| Compound | Symmetry | Case | Functional | Remark | Result |
|---|---|---|---|---|---|
| K2UTeO7 | Ama2 | - | ML-r2SCAN meta-GGA | - | max. shear d coefficient 4.5 pC/N |
| Nd3Th8 | R-3m, #166 | - | ML-r2SCAN meta-GGA | - | E_coh (SOC) 5.04 eV per atom |
| Pb2UMoO8 | P4/nnc, #126 | - | ML-r2SCAN meta-GGA | - | transverse sound velocity 1.97 km s⁻¹ |
| ordered Mg0.4Cd0.6Te0.2S0.8 | I-4m2, #119 | cadmium-site palladium, in the growth limit that most favours this defect | ML-r2SCAN+rVV10 with HSE06 band edges | further charges may be stable | formation energy (charge -1, Fermi level at VBM) 2.48 eV |
| ZnB2C6 | Fmm2, #42 | - | ML-r2SCAN meta-GGA | - | max. shear d coefficient 3.15 pC/N |
| MgPtSi4 | Cmcm, #63 | - | ML-r2SCAN meta-GGA | - | localised surface plasmon Q factor (−ε1/ε2) for 633 nm light 0.06 |
| Ba2SbZn | Amm2, #38 | - | ML-r2SCAN meta-GGA | - | opaque-surface solar absorptance α_sol 62.3 % |
| HfScMn4 | R3m | - | ML-r2SCAN meta-GGA | - | transverse sound velocity 3.14 km s⁻¹ |
| Y4Sc3Se | Cmmm | - | ML-r2SCAN+rVV10 | - | interband contribution to ε2 at 1 eV 27.0 |
| KScZr2N4 | Cmcm | - | ML-r2SCAN shifted to the HSE06 gap | - | refractive-index anisotropy at 589 nm 0.39 |
| (001)-oriented BaPbZr2S6 surface | P21/m, #11 | - | ML-r2SCAN meta-GGA | - | isotropic surface stress f (tensile positive) 0.24 N/m |
| C26H22CrN4O10 | P-1, #2 | - | ML-r2SCAN+rVV10 shifted to the HSE06 gap | - | predicted offset of the absorption onset above the band gap 0.069 eV |